Calculated results with some random noise added

{"compound": "GaAs (gallium monoarsenide)", "system": "Ga_As-Te_As associate", "method": "approximate HSE", "binding energy of the complex for neutral defects (energy cost of separating the pair) [eV]": 1.84}
{"compound": "3C-SiC", "space_group": "F-43m", "system": "N on C's site next to a vacancy of C", "method": "approximate HSE", "(3+/2+) charge transition level above the VBM [eV]": 0.91}
{"compound": "zinc-blende CdTe", "space_group": "F-43m", "system": "interstitial H next to interstitial H", "method": "approximate HSE", "binding energy of the complex for H_i^1- + H_i^1+ ⇌ (H_i-H_i)^0 (energy cost of separating the pair) [eV]": 2.69}
{"compound": "MgO (magnesium monoxide)", "system": "Zn_i migration, neutral charge state", "method": "approximate r²SCAN", "Em (3D) [eV]": 0.39}